Output of a DFT surrogate for materials that may not exist (not first-principles results):

[ML-r2SCAN] amorphous Ti0.55Nb0.45O2.225 (remark: a learned potential made the glass): static dielectric constant = 28
[ML-r2SCAN] amorphous Nb0.6Ti0.4O2.3 (remark: a learned potential made the glass): static dielectric constant = 27
[ML-r2SCAN] amorphous Lu0.08B0.76Br0.16 (mass density 2.146 g cm⁻³) (remark: a learned potential made the glass): static dielectric constant = 14
[ML-r2SCAN] amorphous Co70P30 oxide (remark: a learned potential made the glass): static dielectric constant = 10
[ML-r2SCAN] a-(SiO₂)₀.₆₉₆(BaO)₀.₁₉₉(B₂O₃)₀.₀₅₅(Y₂O₃)₀.₀₅ (remark: a learned potential made the glass): static dielectric constant = 7.2
[ML-r2SCAN] amorphous Hf0.67Zr0.29Si0.04O2 (remark: a learned potential made the glass): static dielectric constant = 20
[ML-r2SCAN] amorphous Zn0.45B0.35Si0.2O1.375 (remark: a learned potential made the glass): static dielectric constant = 7.4
[ML-r2SCAN] Al–Ir glass (80 at.% Al and 20 at.% Ir, mass density 2.586 g cm⁻³) (remark: a learned potential made the glass): static dielectric constant = 16
[ML-r2SCAN] amorphous Zn59Si41 oxide (remark: a learned potential made the glass): static dielectric constant = 8
[ML-r2SCAN] amorphous zirconium silicon lead magnesium oxynitride (Si/(Zr+Si+Pb+Mg) = 0.3, Pb/(Zr+Si+Pb+Mg) = 0.19, Mg/(Zr+Si+Pb+Mg) = 0.16, N/(N+O) = 0.12) (remark: a learned potential made the glass): static dielectric constant = 16
[ML-r2SCAN] amorphous Al55Y23Ti13Hf9 oxide (remark: a learned potential made the glass): static dielectric constant = 14
[ML-r2SCAN] amorphous Ge0.42As0.18Se0.38S0.02 (remark: a learned potential made the glass): static dielectric constant = 18